Values estimated by a neural network (not first-principles results)

With ML-r2SCAN, we obtain for Rh/Tc site exchange in RhTcO4 (rhodium technetium oxide) (No. 14) (charge: 0) an energy to exchange two nearby atoms of 0.43 eV.
Calculations on Cs2Mg3Te12Au6 (No. 1) with ML-r²SCAN+rVV10 yield a predicted band gap of 0.62 eV.